A fitted model's guesses for real and hypothetical materials

Within ML-r2SCAN meta-GGA, Y2BiF11 [Ibam, No. 72] is found to have a hole effective mass of 10 mₑ. the (11-20) Cs3AcAs2O6 surface [P-3m1, No. 164] was studied in ML-r2SCAN meta-GGA, where its ionization potential (IP) equals 4.3 eV. Ag4ZrTe4 [I-42m, No. 121] (at 300 K) was studied in ML-r2SCAN+rVV10, where its κL (isotopically pure) equals 0.8 W m-1 K-1. A phosphorus-on-silicon substitution (P_Si) in silica (SiO2) [Ibam, No. 72] was studied in an ML model of the study of a defect (r2SCAN, against HSE06's band edges) (remark: further charges may be stable), where its defect formation enthalpy at mid-gap EF under the growth conditions most favourable to the defect equals 0.2 eV. Within ML-r2SCAN meta-GGA, Sr2Cu4GaSi3 [P-4m2] is found to have a formation energy per atom of -0.3 eV atom⁻¹. A vacant hydrogen site (Va_H) in C10H14In2I2N4Se2 [P21/c, No. 14] was studied in ML-r2SCAN+rVV10 with HSE06 band edges (remark: further charges may be stable), where its acceptor ionization energy (0/−1) equals 2.4 eV. monolayer WSSe (Se side down) on Rh(111) was studied in ML-r2SCAN+rVV10, where its Wad (unrelaxed) equals 1.2 J/m2. Within ML-r2SCAN+rVV10, Si4Te5Pd33Se4 [I-42m] is found to have a shear modulus G of 33 GPa. Within ML-r2SCAN meta-GGA, Ba4Nb2WO12 [R-3m, No. 166] is found to have an isotropic average of the lattice thermal conductivity tensor at 300 K without isotopic disorder (phonon Boltzmann equation, r2SCAN meta-GGA) of 2.6 W m-1 K-1. Within ML-r2SCAN+rVV10, the (10-10) K4MgF6 surface [R-3c, No. 167] is found to have a surface energy γ of 0.5 J/m2. PaN [Fm-3m] was studied in ML-DFT (PBEsol), where its formation energy per atom equals -1.7 eV atom⁻¹. K0.5Ag0.5NbO3/SrSn0.25Ti0.75O3 on NaTa0.75Nb0.25O3(001) was studied in an ML model of a dielectric-dependent hybrid with spin–orbit coupling (remark: this method failed a lab check), where its hole barrier from K0.5Ag0.5NbO3 into SrSn0.25Ti0.75O3 equals 0.6 eV. Within ML-r2SCAN+rVV10 with HSE06 band edges, ML InSe in contact with Zn (10-10) (remark: this method failed a lab check) is found to have an n-SBH of 0.2 eV. RbBiO2 [Pbcn] (at 300 K) was studied in ML-r2SCAN meta-GGA, where its κL (isotopically pure) equals 1.8 W m-1 K-1. Within ML-r2SCAN+rVV10, non-crystalline In2O3–Ga2O3–Al2O3 (59 mol% In2O3, 30 mol% Ga2O3, 11 mol% Al2O3) (remark: a learned potential made the glass) is found to have a formation energy relative to the pure elements of -2.0 eV atom⁻¹. Within ML-r2SCAN+rVV10, C19H17NS2 [Pmma, No. 51] is found to have a bulk modulus B of 11 GPa. WTa4Pd [F-43m, No. 216] was studied in ML-r2SCAN meta-GGA, where its shear modulus G equals 89 GPa. Sc2CoPd [P6222] was studied in ML-r2SCAN meta-GGA, where its formation energy per atom equals -0.5 eV atom⁻¹. a largely disordered LaZr/a-ZrO2 gate stack was studied in ML-r2SCAN meta-GGA (remark: a learned potential made the glass), where its W_sep (unrelaxed) equals 4.2 J/m2. Ba6CuBi2 [P-62m] was studied in ML-r2SCAN+rVV10, where its shear modulus G equals 11 GPa. Within ML-r2SCAN+rVV10 with HSE06 band edges, ML ZrSe2 in contact with Cu (111) (remark: this method failed a lab check) is found to have an n-SBH of 0.2 eV. Within ML-HSE06 hybrid DFT, the (1-11) surface of Al3In7Te3S9 [P1] (from the bulk band edges) is found to have an ionization potential (IP) of 6.0 eV. Within ML-r2SCAN meta-GGA, amorphous SiO2/HfO2 with an oxide layer of 75% Cs and 25% Pb (remark: a learned potential made the glass; this method failed a lab check; the HfO2 is largely crystalline) is found to have a change in threshold voltage of -1.96 V. Ca4UON4 [Pnna, No. 52] was studied in ML-HSE06 hybrid DFT, where its estimated VBM–CBM gap equals 2.8 eV.